Estimated by a model fitted to DFT

β-Ga2O3 (C2/m), Mg on Ga's site next to interstitial K
functional: surrogate hybrid DFT (HSE06)
binding energy (positive if they attract) (between neutral defects): 4.07 eV

orthorhombic Si2N2O (#36), Li_i–As_O complex
functional: estimated hybrid DFT (HSE06)
binding energy (positive if they attract) (Fermi level at the valence band's top): -0.76 eV

2H-MoS2 (P63/mmc), La on Mo's site next to interstitial Ni
functional: estimated hybrid DFT (HSE06)
binding energy (positive if they attract) (between neutral defects): 1.15 eV

monoclinic ZrO2 (#14), F_i–C_Zr complex
functional: ML-estimated hybrid DFT (HSE06)
binding energy (positive if they attract) (C_Zr(0) + F_i(0) → C_Zr–F_i(0)): 1.1 eV